According to ML-DFT-HSE06, triclinic LiAgC<sub>4</sub>O<sub>12</sub>F<sub>4</sub> (space group #2) has an estimated band gap of 2.01 eV. At the ML-DFT-HSE06 level, orthorhombic CdBe<sub>2</sub>Te<sub>3</sub> (space group #44) shows an estimated band gap of 2.53 eV. At the ML-DFT-HSE06 level, Cs2K4Be2O5 (space group C2/m) shows an estimated band gap of 3.89 eV. According to ML-HSE06+D3, orthorhombic ZnBe<sub>4</sub>S<sub>5</sub> (space group #36) has an estimated band gap of 4.41 eV. At the ML-DFT-HSE06 level, Ba6ScCr(GaO3)6 (space group R-3) shows an estimated band gap of 4.65 eV. According to ML-DFT-HSE06, rhombohedral Gd<sub>2</sub>SeBr<sub>2</sub> (space group #166) has an estimated band gap of 0.00 eV. According to ML-DFT-HSE06, monoclinic Cu<sub>2</sub>B<sub>2</sub>TeO<sub>3</sub> (space group #5) has an estimated band gap of 1.73 eV. According to ML-G0W0 with spin-orbit coupling, monoclinic Zn<sub>2</sub>LaSbO<sub>6</sub> (space group #14) has an estimated band gap of 4.76 eV. According to ML-DFT-HSE06, rhombohedral CaZr<sub>2</sub>Mn<sub>2</sub>MoO<sub>9</sub> (space group #148) has an estimated band gap of 2.50 eV. According to ML-DFT-HSE06, KRb2VTe4 (space group Cmc21) has an estimated band gap of 1.31 eV. At the ML-DFT-HSE06 level, monoclinic LiPaS<sub>3</sub> (space group #12) shows an estimated band gap of 2.54 eV. At the ML-DFT-HSE06 level, B10H36C21N8O2 (space group P1) shows an estimated band gap of 4.33 eV. According to ML-DFT-HSE06, C11H10BrBiO2 (space group P21) has an estimated band gap of 3.81 eV. According to ML-GW (G0W0@r²SCAN), orthorhombic Ba<sub>2</sub>ZnO<sub>2</sub>Cl<sub>2</sub> (space group #64) has an estimated band gap of 5.25 eV. At the ML-DFT-HSE06 level, trigonal GeZrAsO<sub>6</sub> (space group #163) shows an estimated band gap of 0.21 eV. According to ML-HSEsol, Cu8CdBe15Ga8Te32 (space group P-4) has an estimated band gap of 1.68 eV. At the ML-DFT-HSE06 level, trigonal Ag<sub>2</sub>Ge<sub>3</sub>Te<sub>6</sub>MoPt<sub>3</sub> (space group #162) shows an estimated band gap of 0.00 eV. According to ML-HSE06+D3, LiZn2AlSe4 (space group R-3) has an estimated band gap of 3.11 eV. According to ML-DFT-HSE06, SrMgB2O5 (space group P21/c) has an estimated band gap of 6.67 eV. According to ML-GW (G0W0@r²SCAN), TlAuS (space group P42/nmc) has an estimated band gap of 1.49 eV. At the ML-DFT-HSE06 level, BaSi2AsN5 (space group P212121) shows an estimated band gap of 4.47 eV. At the ML-DFT-HSE06 level, monoclinic GdAl<sub>23</sub>Ge<sub>6</sub>O<sub>48</sub> (space group #6) shows an estimated band gap of 5.47 eV. At the ML-DFT-HSE06 level, cubic Li<sub>2</sub>ZnI<sub>4</sub> (space group #227) shows an estimated band gap of 3.09 eV. According to ML-DFT-HSE06, monoclinic BaZn<sub>3</sub>Pb<sub>2</sub> (space group #12) has an estimated band gap of 0.00 eV.